Surrogate-model predictions

Ag(110)/CsICl$_2$(01-12) was studied in estimated r²SCAN+rVV10 (remark: this method failed a lab check: work of separation), where its work of separation per unit area equals 0.43 J/m^2. CoAl(100)/ZnIn$_2$Se$_4$(100) was studied in estimated r²SCAN+rVV10 (remark: this method failed a lab check: work of separation), where its work of separation per unit area equals 2.36 J/m^2. Within estimated r²SCAN+rVV10, I4/mmm MoSi2(101) on R-3m PdCoO2(01-12) is found to have a work of separation per unit area of 2.6 J/m^2. Within estimated r²SCAN+rVV10, Fm-3m Fe3Al(111) on R32 Ni3Se2(10-11) is found to have a work of separation per unit area of 2.21 J/m^2. NdPt$_2$(110)/CaTiO$_3$(001) was studied in estimated r²SCAN+rVV10 (remark: this method failed a lab check: work of separation), where its work of separation per unit area equals 1.78 J/m^2. ZnTe(110)/ZrCoBi(110) was studied in estimated r²SCAN+rVV10, where its work of separation per unit area equals 1.73 J/m^2. La$_2$Pd$_2$O$_5$(100)/AlAs(110) was studied in estimated r²SCAN+rVV10, where its work of separation per unit area equals 1.52 J/m^2. GeF$_2$(101)/BeO(10-10) was studied in estimated r²SCAN+rVV10, where its work of separation per unit area equals 0.71 J/m^2.